Surrogate-model predictions

With surrogate r2SCAN+rVV10, we obtain for MgV₂O₆(001) on top of ilmenite-type CaSnO₃(0001) a work of separation per unit area of 0.5 J m⁻². With surrogate r2SCAN+rVV10, we obtain for NbO(110) on top of MgRh₂O₄(100) (remark: this method failed a lab check: work of separation) a work of separation per unit area of 4.82 J m⁻². Calculations on CoAl(110) on LaAlO3(11−20) (rhombohedral perovskite structure) with surrogate r2SCAN+rVV10 (remark: this method failed a lab check: a work of adhesion's change between two substrates) yield an interface separation energy of 1.33 J m⁻². With surrogate r2SCAN+rVV10, we obtain for NbP(001) on top of Cu₂CdSiSe₄(010) (remark: this method failed a lab check: work of separation) a work of separation per unit area of 2.24 J m⁻². With surrogate r2SCAN+rVV10, we obtain for CdTe(110) on top of TmNiSb(110) a work of separation per unit area of 1.57 J m⁻². Calculations on FePt(001) on top of Zr₃AlN(010) with surrogate r2SCAN+rVV10 yield a work of separation per unit area of 4.62 J m⁻². With surrogate r2SCAN+rVV10, we obtain for CuSe₂(001) on top of TaAs(001) a work of separation per unit area of 3.01 J m⁻². Calculations on AlNbO₄(110) on top of CuGaS₂(101) with surrogate r2SCAN+rVV10 yield a work of separation per unit area of 0.49 J m⁻². Calculations on AlB₂(0001) on top of BaMg₂Sb₂(0001) with surrogate r2SCAN+rVV10 (remark: this method failed a lab check: work of separation) yield a work of separation per unit area of 1.01 J m⁻². Calculations on Cmcm Hf3AlN(001) on I4/mcm Nb5Ge3(101) with surrogate r2SCAN+rVV10 yield a work of separation per unit area of 3.96 J m⁻². Calculations on Pm-3m SmRh(110) on Fm-3m RbBr(100) with surrogate r2SCAN+rVV10 (remark: this method failed a lab check: work of separation) yield a work of separation per unit area of 0.5 J m⁻². Calculations on Ta₃Al₂C(110) on top of Ba₃As₁₄(010) with surrogate r2SCAN+rVV10 (remark: this method failed a lab check: work of separation) yield a work of separation per unit area of 2.22 J m⁻². With surrogate r2SCAN+rVV10, we obtain for Ta₃B₂(110) on top of CuAl(112̄) a work of separation per unit area of 4.07 J m⁻². With surrogate r2SCAN+rVV10, we obtain for Ni₃Se₂(011̄2) on top of BiScO₃(010) (remark: this method failed a lab check: work of separation) a work of separation per unit area of 0.74 J m⁻². With surrogate r2SCAN+rVV10, we obtain for Pm-3m TmIn3(100) on P63mc GaN(10-10) (remark: this method failed a lab check: work of separation) a work of separation per unit area of 1.95 J m⁻². Calculations on NdAlO₃(112̄0) on top of ferroelectric orthorhombic HfO₂(110) with surrogate r2SCAN+rVV10 yield a work of separation per unit area of 2.46 J m⁻².